Properties predicted by machine learning for known or invented materials

NiInAtO6 in P42nm, tetragonal, neutral Ni vacancy (VNi), under nickel-rich conditions
functional: ML-r2SCAN
change of net moment: 0.04 μB

SrGdO3 in P1, triclinic, neutral Sr vacancy (VSr), under strontium-rich conditions
functional: ML-r2SCAN+U
change of net moment: -1.23 μB

orthorhombic perovskite BaTiO3, neutral Ti vacancy (VTi), under titanium-rich conditions
functional: ML-r2SCAN
change of net moment: 1.83 μB

BaLa2BeS5 in P212121, orthorhombic, neutral Ba vacancy (VBa), under barium-rich conditions
functional: ML-r2SCAN
change of net moment: -0.01 μB

Rh23C6 in Fm-3m, cubic, neutral C vacancy (VC), under carbon-rich conditions
functional: ML-r2SCAN
change of net moment: 0.01 μB

In2Pt2Al in C2/c, monoclinic, neutral Pt vacancy (VPt), under platinum-rich conditions
functional: ML-r2SCAN
change of net moment: 0.00 μB

GdGaO3 in Pnma, neutral Ga vacancy, Ga-rich
functional: ML-r2SCAN
change of net moment: 1.02 μB

Cu3Ni2Pt2Si4 in Immm, orthorhombic, neutral Si vacancy (VSi), under silicon-rich conditions
functional: ML-r2SCAN
change of net moment: 0.00 μB

CoPt2Se4 in Imma, orthorhombic, neutral Co vacancy (VCo), under cobalt-rich conditions
functional: ML-r2SCAN
change of net moment: 0.01 μB

MgBeO2 in R-3m, rhombohedral, neutral Mg vacancy (VMg), under magnesium-rich conditions
functional: ML-r2SCAN
change of net moment: 2.32 μB

TaNiAg in Pnma, orthorhombic, neutral Ta vacancy (VTa), under tantalum-rich conditions
functional: ML-r2SCAN
change of net moment: 0.00 μB

Hf5Ge3B in P63/mcm, neutral B vacancy, B-rich
functional: ML-r2SCAN
change of net moment: 0.01 μB